Estimated by a model fitted to DFT

| Crystal | System | Theory | Binding energy of the neutral pair [eV] |
|---|---|---|---|
| cubic AlAs | Ca substituting for Al beside C substituting for As | estimated HSE06 | 0.76 |